Estimates, from a fitted model

Each compound, then its ML-estimated shear modulus [gigapascals]
tetragonal Sn₀.₉Ti₀.₁O₂ (I4₁/amd): 96
Mg₂Si₀.₄₉Sn₀.₃Ge₀.₂Bi₀.₀₁: 41.9
MnZn4Ge3: 42.5
Pr₀.₈Ce₀.₂: 15.3
CaMn2SbO: 37.5
Dy3 Pd4 Zn4: 32.5
Mg₃Sb₁.₉₈S₀.₀₂: 15.4
As3 Cd2 Ga18: 25.0
PbS2O7 (P-1): 19.4
O4 Pb1 S1 Zn1: 21.8
Cr1 S4 Sr1: 18.0
O7 Ru2 Si2: 80
cubic Co3 Ga2 O12 Si3 (Ia-3d): 89
O8 Sb1 Ta1 W2: 58
Al2 Ge3 Mn3 O12: 85
Ge1 Mg1 Zn1: 41.2